cubic VGe<sub>10</sub> (space group Fd-3m), v<sub>V</sub><sup>0</sup> center, V-rich by ML-r²SCAN → defect formation energy 2.33 eV
LaAg(SO4)2 (space group P-1) by ML-r²SCAN → effective mass of a hole (m*<sub>h</sub>) 9.4 m_0
amorphous GeTeSe (atomic ratio Ge:Te:Se = 19:70:11) by ML-r²SCAN (remark: a learned potential made the glass) → ε(0) 25.4
YLuO3/KTaO3 on NaTaO3(001) by an ML model of a dielectric-dependent hybrid + SOC (remark: this method failed a lab check) → VBO (YLuO<sub>3</sub> − KTaO<sub>3</sub>) 0.65 eV
orthorhombic Sc<sub>6</sub>Co<sub>15</sub>Si<sub>13</sub>B<sub>6</sub>Ir<sub>9</sub> (space group Amm2), V<sub>Co</sub><sup>0</sup> center, Co-rich by ML-r²SCAN → defect formation energy 0.63 eV
CuAlSeS (space group I212121) by ML-r²SCAN → ε<sub>elec</sub> from r2SCAN 6.45
interface of Si<sub>1−x</sub>Ge<sub>x</sub> (x = 0.40625) with Si<sub>1−x</sub>Sn<sub>x</sub> (x = 0.0625) grown on Si<sub>0.25</sub>Ge<sub>0.75</sub>(001) by ML-HSE06 + SOC (remark: this method failed a lab check) → VBO (Si<sub>0.59375</sub>Ge<sub>0.40625</sub> − Si<sub>0.9375</sub>Sn<sub>0.0625</sub>) 0.13 eV
I4/mcm CuAl2(211) on F-43m GaAs(100) by ML-r²SCAN+rVV10 (remark: this method failed a lab check) → interfacial work of separation 1.68 J/m^2